Properties predicted by machine learning.

We ran ML-r2SCAN on tetragonal CuScTeO6 in No. 102 and found that its me* is 8.1 m_e.
When monoclinic Cs4Ca2Cd4Se9 in No. 12 is calculated with ML-r2SCAN+rVV10, the me* is 0.43 m_e.
When RbLi2TaSe4 in Ama2 is calculated with ML-r2SCAN+rVV10, the me* is 1.77 m_e.
When SbO(NbO4) in P212121 is calculated with ML-r2SCAN, without spin-orbit coupling, over all directions, the me* is 0.82 m_e.